ML-r²SCAN+rVV10 with HSE06 band edges gives a CuAu (101) coating on Ti-terminated CaTiO₃ (010) an n-type barrier height of 0.59 eV.

ML-r²SCAN+rVV10 with HSE06 band edges gives an Os (0001) coating on AlF₃ (10−10) an n-type barrier height of 2.99 eV.

ML-r²SCAN+rVV10 with HSE06 band edges gives a Pd (001) coating on diamond-structured C (111) an n-type barrier height of 3.92 eV.

ML-r²SCAN+rVV10 with HSE06 band edges gives a Pt₃Sn (111) coating on ZnF₂ (110) an n-type barrier height of 1.55 eV.